ML-r2SCAN gives the monoclinic LuSb₃S₆ (010) surface [Pc] a VBM depth below vacuum of 5.87 eV.
ML-r2SCAN gives the (105) surface of Li2Sr3Y2O5S2 [I4/mmm] a VBM depth below vacuum of 3.80 eV.
ML-r2SCAN+rVV10 gives the monoclinic NaHSeO₄·H₂O (010) surface [Cc] a VBM depth below vacuum of 7.46 eV.
ML-r2SCAN+rVV10 gives the (102) surface of K4PtP2S8 [P-1] a VBM depth below vacuum of 4.58 eV.
ML-r2SCAN+U gives the trigonal AlNi₂AgO₄ (101̄0) surface [P3̄m1] a VBM depth below vacuum of 5.18 eV.
ML-r2SCAN predicts that the tetragonal In₃AgAs₂Se₂ (001) surface [P4̄m2] has a VBM depth below vacuum of 5.73 eV.
ML-r2SCAN+rVV10 gives the orthorhombic Zn₃Cs₂S₄ (031) surface [Ibam] a VBM depth below vacuum of 4.80 eV.
ML-r2SCAN+rVV10 gives the hexagonal GaAsO₃ (0001) surface [P6₃22] a VBM depth below vacuum of 6.18 eV.